{"compound": "calcium platinum tin oxide Ca2PtSnO6", "space_group": "P21/c, No. 14", "system": "oxygen vacancy (VO)", "method": "ML-HSE06 hybrid DFT", "remark": "further charges may be stable", "transition level above valence band (+1/0) [eV]": 1.09}
{"compound": "BaZnSn2As4", "space_group": "I-4", "system": "As vacancy", "method": "ML-DD-RSH-CAM", "remark": "further charges may be stable", "transition level above valence band (+1/0) [eV]": 0.22}